Surrogate-model predictions

{"formula": "CsCuO (010) (Cmcm) with a W (111) (Im-3m) overlayer", "xc": "ML-estimated r2SCAN+rVV10", "remark": "this method failed a lab check: work of separation", "ideal work of separation [J/m^2]": 0.9}
{"formula": "ZrO2 (001) (P42/nmc) with a Cr (100) (Im-3m) overlayer", "xc": "ML-estimated r2SCAN+rVV10", "remark": "this method failed a lab check: work of separation", "ideal work of separation [J/m^2]": 1.6}
{"formula": "ZrN (100) (Fm-3m) with a CoSn2 (110) (I4/mcm) overlayer", "xc": "ML-estimated r2SCAN+rVV10", "ideal work of separation [J/m^2]": 1.4}
{"formula": "TaIrTe4 (001) (Pmn21) with a Pt3Ge2 (001) (Pnma) overlayer", "xc": "ML-estimated r2SCAN+rVV10", "ideal work of separation [J/m^2]": 0.5}
{"formula": "BaCeO3 (010) (Pnma) with a GeO2 (100) (P42/mnm) overlayer", "xc": "ML-estimated r2SCAN+rVV10", "ideal work of separation [J/m^2]": 1.1}
{"formula": "Ar (110) (Fm-3m) with a TiAl3 (001) (I4/mmm) overlayer", "xc": "ML-estimated r2SCAN+rVV10", "remark": "this method failed a lab check: work of separation", "ideal work of separation [J/m^2]": 0.1}
{"formula": "Ba2PbO4 (001) (I4/mmm) with a TaN (10-10) (P-6m2) overlayer", "xc": "ML-estimated r2SCAN+rVV10", "remark": "this method failed a lab check: work of separation", "ideal work of separation [J/m^2]": 1.2}
{"formula": "NbRuSb (110) (F-43m) with a LaPd3 (100) (Pm-3m) overlayer", "xc": "ML-estimated r2SCAN+rVV10", "remark": "this method failed a lab check: work of separation", "ideal work of separation [J/m^2]": 3}
{"formula": "Cmcm CrB(111) on P63/mmc La(0001)", "xc": "ML-estimated r2SCAN+rVV10", "ideal work of separation [J/m^2]": 3.2}
{"formula": "Fm-3m ThSe(100) on P6/mmm LaCu2(10-11)", "xc": "ML-estimated r2SCAN+rVV10", "ideal work of separation [J/m^2]": 1.3}
{"formula": "HoTl (111) (Pm-3m) with an ErMg (111) (Pm-3m) overlayer", "xc": "ML-estimated r2SCAN+rVV10", "ideal work of separation [J/m^2]": 2.6}
{"formula": "BP (110) (F-43m) with a Pd3Sn (110) (Pm-3m) overlayer", "xc": "ML-estimated r2SCAN+rVV10", "remark": "this method failed a lab check: work of separation", "ideal work of separation [J/m^2]": 2.6}